{"compound": "orthorhombic Hg2LaAlS5", "space_group": "Cmc21", "system": "at 300 K", "method": "ML-r2SCAN+rVV10", "lattice thermal conductivity κ_l in the c direction [W/m-K]": 0.49}
{"compound": "orthorhombic CdAsSb", "space_group": "I212121", "system": "at 300 K", "method": "ML-r²SCAN", "lattice thermal conductivity κ_l in the c direction [W/m-K]": 2.69}
{"compound": "monoclinic antimonic sulfide (Sb2S5)", "space_group": "C2/c", "system": "at 300 K", "method": "ML-r²SCAN", "lattice thermal conductivity κ_l in the c direction [W/m-K]": 0.94}
{"compound": "AgHg2InSe4", "space_group": "I-42m", "system": "at 300 K", "method": "ML-r2SCAN+rVV10", "lattice thermal conductivity κ_l in the c direction [W/m-K]": 0.40}
{"compound": "monoclinic AgCGa2Te2Se2", "space_group": "C2", "system": "at 300 K", "method": "ML-r2SCAN+rVV10", "lattice thermal conductivity κ_l in the c direction [W/m-K]": 0.91}
{"compound": "trigonal Sr2Hf3S8", "space_group": "P321", "system": "at 300 K", "method": "ML-r2SCAN+rVV10", "lattice thermal conductivity κ_l in the c direction [W/m-K]": 2.08}
{"compound": "orthorhombic KNd2AgS4", "space_group": "Cmcm", "system": "at 300 K", "method": "ML-r²SCAN", "lattice thermal conductivity κ_l in the c direction [W/m-K]": 1.31}
{"compound": "La2TiZrO6", "space_group": "P21/c", "system": "at 300 K", "method": "ML-r2SCAN+U", "lattice thermal conductivity κ_l in the c direction [W/m-K]": 3.9}
{"compound": "rhombohedral Sr5Al4SO14", "space_group": "R-3", "system": "at 300 K", "method": "ML-r²SCAN", "lattice thermal conductivity κ_l in the c direction [W/m-K]": 2.41}
{"compound": "Lu2MgGeO6", "space_group": "R-3", "system": "at 300 K", "method": "ML-r²SCAN", "lattice thermal conductivity κ_l in the c direction [W/m-K]": 3.33}
{"compound": "orthorhombic Ra2HfH8", "space_group": "Immm", "system": "at 300 K", "method": "ML-r²SCAN", "lattice thermal conductivity κ_l in the c direction [W/m-K]": 4.5}
{"compound": "hexagonal Sm3CdAlS7", "space_group": "P63", "system": "at 300 K", "method": "ML-r²SCAN", "lattice thermal conductivity κ_l in the c direction [W/m-K]": 1.89}
{"compound": "tetragonal Ba3Sc2O5F2", "space_group": "I4/mmm", "system": "at 300 K", "method": "ML-r²SCAN", "lattice thermal conductivity κ_l in the c direction [W/m-K]": 1.83}
{"compound": "trigonal BaMn2Sb2", "space_group": "P-3m1", "system": "at 300 K", "method": "ML-r2SCAN+rVV10", "lattice thermal conductivity κ_l in the c direction [W/m-K]": 5.7}
{"compound": "monoclinic Ba2Zr3O8", "space_group": "C2/m", "system": "at 300 K", "method": "ML-r²SCAN", "lattice thermal conductivity κ_l in the c direction [W/m-K]": 5.8}
{"compound": "rhombohedral Sr4PdO6", "space_group": "R-3c", "system": "at 300 K", "method": "ML-r²SCAN", "lattice thermal conductivity κ_l in the c direction [W/m-K]": 4.7}
{"compound": "rhombohedral Sr6Pt5O15", "space_group": "R32", "system": "at 300 K", "method": "ML-r2SCAN+U", "lattice thermal conductivity κ_l in the c direction [W/m-K]": 2.81}
{"compound": "monoclinic Ag2Mg3F8", "space_group": "C2/m", "system": "at 300 K", "method": "ML-r²SCAN", "lattice thermal conductivity κ_l in the c direction [W/m-K]": 2.19}
{"compound": "monoclinic KLiTiBeO4", "space_group": "Cm", "system": "at 300 K", "method": "ML-r²SCAN", "lattice thermal conductivity κ_l in the c direction [W/m-K]": 3.9}
{"compound": "orthorhombic Mg3Se2", "space_group": "Aem2", "system": "at 300 K", "method": "ML-r²SCAN", "lattice thermal conductivity κ_l in the c direction [W/m-K]": 1.78}
{"compound": "orthorhombic scandium oxide hydroxide (ScO(OH))", "space_group": "Cmc21", "system": "at 300 K", "method": "ML-r²SCAN", "lattice thermal conductivity κ_l in the c direction [W/m-K]": 13.8}
{"compound": "double half-Heusler Ti2Ni2InSb", "system": "at 300 K", "method": "ML-r²SCAN", "lattice thermal conductivity κ_l in the c direction [W/m-K]": 13.0}
{"compound": "tetragonal Ca5As3F", "space_group": "I4/mcm", "system": "at 300 K", "method": "ML-r2SCAN+rVV10", "lattice thermal conductivity κ_l in the c direction [W/m-K]": 1.34}
{"compound": "tetragonal RbTiCdAs2", "space_group": "I-4m2", "system": "at 300 K", "method": "ML-r²SCAN", "lattice thermal conductivity κ_l in the c direction [W/m-K]": 1.29}
{"compound": "Ba11As4Se5", "space_group": "Cc", "system": "at 300 K", "method": "ML-r²SCAN", "lattice thermal conductivity κ_l in the c direction [W/m-K]": 0.80}
{"compound": "orthorhombic Cs2KNpO5", "space_group": "Immm", "system": "at 300 K", "method": "ML-r²SCAN", "lattice thermal conductivity κ_l in the c direction [W/m-K]": 1.09}
{"compound": "tetragonal NiUO4", "space_group": "I41md", "system": "at 300 K", "method": "ML-r2SCAN+U", "lattice thermal conductivity κ_l in the c direction [W/m-K]": 9.0}
{"compound": "Sm2Gd2ZrTiO10", "space_group": "P-1", "system": "at 300 K", "method": "ML-r²SCAN", "lattice thermal conductivity κ_l in the c direction [W/m-K]": 3.13}
{"compound": "rhombohedral GdCr3(AlO3)4", "space_group": "R32", "system": "at 300 K", "method": "ML-r2SCAN+U", "lattice thermal conductivity κ_l in the c direction [W/m-K]": 12.5}
{"compound": "tetragonal strontium indium oxide (SrIn2O4)", "space_group": "P4122", "system": "at 300 K", "method": "ML-r²SCAN", "lattice thermal conductivity κ_l in the c direction [W/m-K]": 5.6}
{"compound": "monoclinic Ba2NdSbO6", "space_group": "P21/c", "system": "at 300 K", "method": "ML-r²SCAN", "lattice thermal conductivity κ_l in the c direction [W/m-K]": 1.69}
{"compound": "trigonal Cd3Te2Se", "space_group": "P3m1", "system": "at 300 K", "method": "ML-r2SCAN+rVV10", "lattice thermal conductivity κ_l in the c direction [W/m-K]": 3.28}